Estimated by a model fitted to DFT

* fluorite CaF2, +4 state of Si(i): ML-estimated r2SCAN activation energy for migration 2.43 eV